Estimated by a model fitted to DFT

Formula	Symmetry	System	Theory	Remark	Result
4H-SiC	-	complex formed by bismuth replacing silicon and a vacancy on the carbon sublattice (BiSi–VC)	estimated hybrid DFT (HSE06)	-	association energy (positive if bound) for EF at the VBM 0.48 eV
alpha-Al2O3	-	complex formed by gallium replacing aluminum and lanthanum replacing aluminum (GaAl–LaAl)	ML-estimated hybrid DFT (HSE06)	-	association energy (positive if bound) for Ga(Al)^{2-} + La(Al)^{0} → (Ga(Al)–La(Al))^{2-} 0.45 eV
wurtzite GaN	P63mc	complex formed by copper replacing gallium and an interstitial copper atom (Cu(Ga)–Cu(i))	ML-predicted hybrid DFT (HSE06)	-	association energy (positive if bound) for Cu(Ga)^{0} + Cu(i)^{+} → (Cu(Ga)–Cu(i))^{+} 1.62 eV
HfZrO4	Pc	complex formed by barium replacing zirconium and an interstitial chromium atom (Ba(Zr)–Cr(i)), ordered mixed crystal	ML-hybrid DFT (HSE06)	shallow levels aren't counted	ε(3-/2-) − Ev 5.19 eV
zinc-blende InP	F-43m	N on P's site next to a vacancy of In	estimated hybrid DFT (HSE06)	shallow levels aren't counted	ε(3-/2-) − Ev 0.99 eV
HfO2	Pca21	interstitial copper (Cu(i)) diffusion, polar orthorhombic, q = -1	ML-estimated DFT (r2SCAN)	-	migration barrier 1.24 eV
alpha-quartz SiO2	P3221	complex formed by selenium replacing oxygen and an interstitial carbon atom (Se(O)–C(i))	estimated hybrid DFT (HSE06)	shallow levels aren't counted	ε(0/+) − Ev 3.34 eV
c-In2O3	-	complex formed by potassium replacing indium and tin replacing indium (KIn–SnIn)	ML-estimated hybrid DFT (HSE06)	shallow levels aren't counted	ε(+/2+) − Ev 0.17 eV
HfSiO4	I41/amd	Nb on Si's site next to Re on Si's site	ML-hybrid DFT (HSE06)	-	association energy (positive if bound) for neutral pair from neutral constituents 0.66 eV
α-quartz GeO2	-	complex formed by barium replacing germanium and titanium replacing germanium (BaGe–TiGe)	ML-hybrid DFT (HSE06)	shallow levels aren't counted	ε(2-/-) − Ev 2.99 eV
β-Ga2O3	C2/m	complex formed by indium replacing gallium and zinc replacing gallium (InGa–ZnGa)	ML-hybrid DFT (HSE06)	-	association energy (positive if bound) for In(Ga)^{0} + Zn(Ga)^{0} → (In(Ga)–Zn(Ga))^{0} 0.03 eV
diamond cubic Si	-	complex formed by substitutional bromine and an interstitial vanadium atom	ML-hybrid DFT (HSE06)	-	association energy (positive if bound) for EF at midgap 0.94 eV